This document contains no calculations or measurements, only machine-learned estimates of what each named method would give. Some random noise has been added.

For the solute segregation energy (energy with the dopant at its preferred interface site less that with it in the semiconductor) of phosphorus occupying one Si site located at the Si (001)/Zr5Te4 boundary (remark: an idealized interface), surrogate r2SCAN meta-GGA yields about -2.50 eV.
The table lists the surrogate HSE06 hybrid DFT pair binding energy (neutral defects, positive if bound) for Ba on Mo's site next to interstitial Zr in 2H-MoS2 (P63/mmc) as 2.6 eV.
For an Au–Ni defect pair (Au(Si)–Ni(Hf)) in zircon-type HfSiO4, the surrogate HSE06 hybrid DFT pair binding energy (positive = bound) for neutral defects is about 1.2 eV.
The surrogate HSE06 hybrid DFT pair binding energy (energy cost of separating the pair) for neutral defects for interstitial Co next to interstitial Li in zinc-blende InP (F-43m) is 1.4 eV.
For an extra tungsten atom between lattice sites placed at the amorphous TiO2-on-Ge (001) interface (remark: an idealized interface; a learned potential made the glass), the surrogate r2SCAN meta-GGA best-site segregation energy is -2.45 eV.
Using surrogate HSE06 hybrid DFT, we find that the Eb (neutral defects, positive means attraction) for Au on a lattice site complexed with Mo in an interstitial position in α-Ge is 1.64 eV.
For one bismuth atom in place of a host Si atom at the interface between Mg and SiGe (110) (remark: an idealized interface), we find the surrogate r2SCAN meta-GGA segregation energy per atom (most stable interface position minus a position inside the semiconductor) to be about -1.34 eV.
Based on surrogate r²SCAN+rVV10, the relaxed work of separation for the Fe (110)/PdCoO2 (01-12) interface with chromium at 0.13 monolayer coverage (remark: this method has passed no lab check, and failed one on pairs that react) is estimated at 3.4 J/m².
In this work, the segregation energy (dopant energy at the best interface site minus that inside the semiconductor) for boron at an interstitial site at the SiGe (001) face beneath a layer of Cr (remark: an idealized interface) at the surrogate r2SCAN meta-GGA level is -0.3 eV.
Surrogate HSE06 hybrid DFT binding energy (positive if they attract) (between neutral defects) for interstitial B next to interstitial Cr in 2H-MoS2 (P63/mmc): 2.0 eV.
With the surrogate r2SCAN meta-GGA functional, the best-site segregation energy (interface minus semiconductor interior) for nitrogen at a site normally held by Si in the interfacial region of Hf5Ge3/Si (111) (remark: an idealized interface) works out to about -3.92 eV.
Here the association energy for neutral defects (isolated defects minus complex) for vanadium on Al's site next to interstitial Ru in theta-Al2O3 (C2/m) is given by surrogate HSE06 hybrid DFT as 2.87 eV.
In the surrogate r²SCAN+rVV10 description of the Ir (111)/baddeleyite-structured HfO2 (111) interface with 2.1 hydrogen atoms per square nanometre (remark: this method failed a lab check: a work of adhesion's change between two substrates), the interfacial work of separation (both surfaces relaxed, impurity retained by the one that binds it more strongly) is 1.2 J/m².
In the case of interstitial vanadium held at a vacancy whose nearest neighbours include two Mg in diamond-cubic germanium (remark: all defects neutral), the stepwise interstitial binding energy from surrogate HSE06 hybrid DFT is about 2.3 eV.
The surrogate r2SCAN meta-GGA segregation energy (negative when the best interface site is more stable than a site inside the semiconductor) for an interstitial fluorine atom at the boundary between Si (111) and a film of VGe2 (remark: an idealized interface) is -1.9 eV.
Property: work of separation; system: the Sn (100)/PtSi (111) stack with silicon at a coverage of 1.14 ML between the layers (remark: not checked against measurements); surrogate r2SCAN meta-GGA value: about 0.9 J/m².
